Surrogate-model predictions

film of RuO2(101) on NbBO4(110)
functional: estimated r²SCAN+rVV10
remark: this method failed a lab check: work of separation
work of separation (WoS): 1.4 J/m²

film of ScPt(110) on Ca3Ti2O7(100)
functional: estimated r²SCAN+rVV10
remark: this method failed a lab check: work of separation
work of separation (WoS): 1.7 J/m²

film of NbTe2(20-1) on Pd(110)
functional: estimated r²SCAN+rVV10
work of separation (WoS): 1.9 J/m²

film of Bi2Se3(0001) on SiO2(001) [P41212]
functional: estimated r²SCAN+rVV10
work of separation (WoS): 0.5 J/m²

film of ScNi2(110) on ZrB2(0001)
functional: estimated r²SCAN+rVV10
work of separation (WoS): 5.4 J/m²

film of Mo5Ge3(100) on LaSn3(100)
functional: estimated r²SCAN+rVV10
work of separation (WoS): 2.2 J/m²

film of Zr5Ge3(10-10) on LaSn3(110)
functional: estimated r²SCAN+rVV10
work of separation (WoS): 2.6 J/m²

film of Zr(10-11) on NaScO2(10-14)
functional: estimated r²SCAN+rVV10
remark: this method failed a lab check: work of separation
work of separation (WoS): 1.2 J/m²

film of YGe3(010) on Pt3Si(11-1)
functional: estimated r²SCAN+rVV10
work of separation (WoS): 3.2 J/m²

R-3m AgInO2(01-12) on P21/c La2SiO5(010)
functional: estimated r²SCAN+rVV10
work of separation (WoS): 1.3 J/m²

Ce(111) on a baddeleyite-type ZrO2(001) substrate
functional: estimated r²SCAN+rVV10
remark: this method failed a lab check: a work of adhesion's change between two substrates
interfacial cleavage energy: 2.1 J/m²

Pm-3m LiTl(111) on P42/mnm NiF2(101)
functional: estimated r²SCAN+rVV10
remark: this method failed a lab check: work of separation
work of separation (WoS): 1 J/m²